Machine-learning estimates for known or invented materials:

At the ML-r2SCAN+rVV10 level, glassy Sc25.6Hf12O62.4 (remark: a learned potential made the glass) shows a mean cationic coordination number ⟨CN⟩ of 6.1.

At the ML-r2SCAN+rVV10 level, amorphous La95Ge5 oxide (remark: a learned potential made the glass) shows a mean cationic coordination number ⟨CN⟩ of 6.2.

According to ML-r2SCAN+rVV10, a-Si0.83La0.11Zr0.06O1.945 (remark: a learned potential made the glass) has a mean cationic coordination number ⟨CN⟩ of 4.3.

According to ML-r2SCAN+rVV10, glassy Ge25.2In9.8O65 (remark: a learned potential made the glass) has a mean cationic coordination number ⟨CN⟩ of 4.7.

According to ML-r2SCAN+rVV10, glassy Zr26Hf5.4Al2.4O66.3 (remark: a learned potential made the glass) has a mean cationic coordination number ⟨CN⟩ of 6.4.

At the ML-r2SCAN+rVV10 level, glassy Zr21.3Y8.9Al8.5O45.9N15.3 (remark: a learned potential made the glass) shows a mean cationic coordination number ⟨CN⟩ of 5.7.

At the ML-r2SCAN+rVV10 level, amorphous Al38P34Sn17Ga11 oxide (remark: a learned potential made the glass) shows a mean cationic coordination number ⟨CN⟩ of 4.5.

At the ML-r2SCAN+rVV10 level, glassy Ta15.5Y9Zr7.7O67.7 (remark: a learned potential made the glass) shows a mean cationic coordination number ⟨CN⟩ of 6.3.

At the ML-r2SCAN+rVV10 level, amorphous Hf43Si33Al24 oxide (remark: a learned potential made the glass) shows a mean cationic coordination number ⟨CN⟩ of 5.1.

At the ML-r2SCAN+rVV10 level, amorphous Si57Se43 oxide (remark: a learned potential made the glass) shows a mean cationic coordination number ⟨CN⟩ of 4.1.

At the ML-r2SCAN+rVV10 level, glassy Si27.4Li4Al2.9Sr2.2O63.4 (remark: a learned potential made the glass) shows a mean cationic coordination number ⟨CN⟩ of 4.1.

At the ML-r2SCAN+rVV10 level, glassy Zn21.6Al11.2W7.2O60 (remark: a learned potential made the glass) shows a mean cationic coordination number ⟨CN⟩ of 4.5.

According to ML-r2SCAN+rVV10, glassy (Y0.67Bi0.33)2O3 (remark: a learned potential made the glass) has a mean cationic coordination number ⟨CN⟩ of 5.6.

According to ML-r2SCAN+rVV10, glassy Hf31Al3.4O62.3N3.3 (remark: a learned potential made the glass) has a mean cationic coordination number ⟨CN⟩ of 6.2.

According to ML-r2SCAN+rVV10, glassy (Ge0.69Zr0.31)O2 (remark: a learned potential made the glass) has a mean cationic coordination number ⟨CN⟩ of 4.8.

According to ML-r2SCAN+rVV10, amorphous Al60Nb40 oxide (remark: a learned potential made the glass) has a mean cationic coordination number ⟨CN⟩ of 5.1.